Cr8Ni7Pd (space group Cm)
functional: ML-r2SCAN
bulk modulus K: 150 GPa

trigonal Sr2Y3In4Rh5Au (space group P3, No. 143)
functional: ML-r2SCAN
bulk modulus K: 81 GPa

rhombohedral Sr2Ga2PoTe2 (space group R-3m, No. 166)
functional: ML-r²SCAN+rVV10
bulk modulus K: 35.4 GPa

CaGe(PO4)2 (space group C2/m)
functional: ML-r2SCAN
bulk modulus K: 90 GPa

monoclinic ZnAuSe4 (space group C2/m, No. 12)
functional: ML-r²SCAN+rVV10
bulk modulus K: 52 GPa

cubic Y4Ir7Si6 (space group Im-3m, No. 229)
functional: ML-r2SCAN
bulk modulus K: 182 GPa

tetragonal MnIr4MgGa2 (space group P4/mmm, No. 123)
functional: ML-r2SCAN
bulk modulus K: 226 GPa

Rh6Pt2Si (space group P-62m)
functional: ML-r2SCAN
bulk modulus K: 255 GPa

monoclinic RhTi4(PO4)6 (space group P2/m, No. 10)
functional: ML-r2SCAN
bulk modulus K: 105 GPa

As5Cu4 (space group P-3m1)
functional: ML-r2SCAN
bulk modulus K: 82 GPa

hexagonal La2Mg3N4 (space group P63/mmc, No. 194)
functional: ML-r2SCAN
bulk modulus K: 118 GPa

tetragonal Cd2InLaGe2N6 (space group I-42d, No. 122)
functional: ML-r2SCAN
bulk modulus K: 143 GPa

monoclinic MgMn(CO3)2 (space group P21/c, No. 14)
functional: ML-r²SCAN+U
bulk modulus K: 110 GPa

orthorhombic MgAg3 (space group Pmmn, No. 59)
functional: ML-r2SCAN
bulk modulus K: 88 GPa

ZrNiBe (space group Pmma)
functional: ML-r2SCAN
bulk modulus K: 144 GPa

hexagonal Gd3Mn2Al6 (space group P63/m, No. 176)
functional: ML-r2SCAN
bulk modulus K: 73 GPa

orthorhombic Y2Er2Ga2PoTe (space group Cmm2, No. 35)
functional: ML-r²SCAN+rVV10
bulk modulus K: 68 GPa

trigonal Yb(OH)2 (space group P-3m1, No. 164)
functional: ML-r2SCAN
bulk modulus K: 63 GPa

orthorhombic InNbB2O6 (space group Pmn21, No. 31)
functional: ML-r2SCAN
bulk modulus K: 38.4 GPa

K4B5C5 (space group Ima2)
functional: ML-r2SCAN
bulk modulus K: 78 GPa

hexagonal Ta7In6B28 (space group P6/m, No. 175)
functional: ML-r2SCAN
bulk modulus K: 149 GPa

monoclinic Zr4V3CrAs4 (space group Pm, No. 6)
functional: ML-r2SCAN
bulk modulus K: 142 GPa

monoclinic La2MgRu2 (space group P21/m, No. 11)
functional: ML-r2SCAN
bulk modulus K: 61 GPa

orthorhombic Ge2Si (space group Pmma, No. 51)
functional: ML-r2SCAN
bulk modulus K: 79 GPa